crystal  symmetry  case  method  result
AgAl5S8  P-42m  at 300 K  ML-r2SCAN+rVV10  lattice thermal conductivity κ_pure of isotopically pure material 4 W/(m·K)
KAgTiTe3  P2_1/m  -  ML-r2SCAN+rVV10  directionally averaged lattice thermal conductivity κl at room temperature for a monoisotopic composition (Peierls–Boltzmann equation, r2SCAN) 0.9 W/(m·K)
Ba4Li4Ge2As2Se7  Cmce  at 300 K  ML-DFT (r2SCAN)  lattice thermal conductivity κ_pure of isotopically pure material 1.0 W/(m·K)
LaYAl2O6  Imm2  at 300 K  ML-r2SCAN+U  lattice thermal conductivity κ_pure of isotopically pure material 7 W/(m·K)
Bi2MgPbO6  R3  at 300 K  ML-DFT (r2SCAN)  lattice thermal conductivity κ_pure of isotopically pure material 2.5 W/(m·K)
Sr4Si2Se  I-42d  at 300 K  ML-r2SCAN+rVV10  lattice thermal conductivity κ_pure of isotopically pure material 1.4 W/(m·K)
Ag2CdSi2P4  I-4  at 300 K  ML-r2SCAN+rVV10  lattice thermal conductivity κ_pure of isotopically pure material 1.4 W/(m·K)
Ni2Zr7O16  I41/amd  at 300 K  ML-r2SCAN+U  lattice thermal conductivity κ_pure of isotopically pure material 4 W/(m·K)
Zn2NF  P3  temperature: 300  ML-r2SCAN+rVV10  directionally averaged lattice thermal conductivity κl at room temperature for a monoisotopic composition (Peierls–Boltzmann equation, r2SCAN) 2.1 W/(m·K)
C6H10N4O  P-1  -  ML-DFT (r2SCAN)  directionally averaged lattice thermal conductivity κl at room temperature for a monoisotopic composition (Peierls–Boltzmann equation, r2SCAN) 2.0 W/(m·K)
Zr2Pt2InSb  I-42d  at 300 K  ML-DFT (r2SCAN)  lattice thermal conductivity κ_pure of isotopically pure material 12 W/(m·K)
Sr2SnNiI6  I4/m  at 300 K  ML-r2SCAN+U  lattice thermal conductivity κ_pure of isotopically pure material 0.4 W/(m·K)
Lu6Si4O17  P2/c  -  ML-r2SCAN+rVV10  directionally averaged lattice thermal conductivity κl at room temperature for a monoisotopic composition (Peierls–Boltzmann equation, r2SCAN) 4 W/(m·K)
MgH2  Pnma  at 300 K  ML-r2SCAN+rVV10  lattice thermal conductivity κ_pure of isotopically pure material 15 W/(m·K)
YCuMgSe3  Pma2  -  ML-DFT (r2SCAN)  directionally averaged lattice thermal conductivity κl at room temperature for a monoisotopic composition (Peierls–Boltzmann equation, r2SCAN) 1.7 W/(m·K)
Be2Zn3Ge5Sb2As3P5  C2/m  at 300 K  ML-DFT (r2SCAN)  lattice thermal conductivity κ_pure of isotopically pure material 19 W/(m·K)
KRbBa4O5  P-1  at 300 K  ML-DFT (r2SCAN)  lattice thermal conductivity κ_pure of isotopically pure material 1.3 W/(m·K)
SiTe2  I-43m  -  ML-r2SCAN+rVV10  directionally averaged lattice thermal conductivity κl at room temperature for a monoisotopic composition (Peierls–Boltzmann equation, r2SCAN) 1.0 W/(m·K)
K2SnTe3  P-1  -  ML-DFT (r2SCAN)  directionally averaged lattice thermal conductivity κl at room temperature for a monoisotopic composition (Peierls–Boltzmann equation, r2SCAN) 0.4 W/(m·K)
Ni2ScNbO6  R-3c  at 300 K  ML-r2SCAN+U  lattice thermal conductivity κ_pure of isotopically pure material 9 W/(m·K)
Na6TiPoO8  P2_1  at 300 K  ML-DFT (r2SCAN)  lattice thermal conductivity κ_pure of isotopically pure material 1.8 W/(m·K)
Cu2HgGeTeSe3  Pca2_1  -  ML-r2SCAN+rVV10  directionally averaged lattice thermal conductivity κl at room temperature for a monoisotopic composition (Peierls–Boltzmann equation, r2SCAN) 1.2 W/(m·K)
Cs2HgSnTe4  I-42m  temperature: 300  ML-r2SCAN+rVV10  directionally averaged lattice thermal conductivity κl at room temperature for a monoisotopic composition (Peierls–Boltzmann equation, r2SCAN) 0.6 W/(m·K)
Sc2TiSnO6  P-31c  at 300 K  ML-DFT (r2SCAN)  lattice thermal conductivity κ_pure of isotopically pure material 3 W/(m·K)